RbCuAl2Se4(100) (No. 46) / ML-DFT-r2SCAN / IP 4.45 eV
In5Cu9Pd20Rh6 (No. 194) / ML-DFT-r2SCAN / predicted Eg 0.00 eV
AgCuHgAsS4 (No. 2), Ag_Hg, in the growth that favours it most / ML-r²SCAN with HSE06 band edges (remark: further charges may be stable) / defect formation enthalpy with the Fermi energy at midgap 0.07 eV
La3Se2(0001) (No. 166) / ML-RPBE / nitrogen adsorption energy calculated with the RPBE functional -2.30 eV
1L-ZrSe2 on a HfN(100) electrode / ML-r²SCAN+rVV10 / energy per unit area to separate the interface into unrelaxed slabs 1.79 J m⁻²
Mo2S5 (R-3m) / ML-r²SCAN+rVV10 / predicted Eg 0.00 eV
SrCu2InGa (No. 107) / ML-DFT-r2SCAN / G 21.4 GPa
amorphous Ga29In5As23Se43 / ML-r²SCAN+rVV10 (remark: a learned potential made the glass) / formation energy per atom -0.41 eV per atom
C6H18Cl4N2Pd (No. 2) / ML-DFT-HSE06 / predicted Eg 3.26 eV
Cu2SnS3 (dicopper tin trisulfide) (No. 36), (100) surface / ML-DFT-r2SCAN / IP 5.07 eV
Cd4SnO6 (No. 146) / ML-DFT-HSE06 / ΔHf -1.20 eV per atom
amorphous Si0.79B0.21O0.421N0.983 / ML-r²SCAN+rVV10 (remark: a learned potential made the glass) / mass density 2.74 g cm⁻³